# Properties predicted by machine learning for real and hypothetical materials (not simulated directly)

* CaMg2As2(10-11) (P-3m1)/Rb2P3(001) (Fmmm) junction: ML-r2SCAN+rVV10 with HSE06 band edges valence band step from the substrate to the film -0.6 eV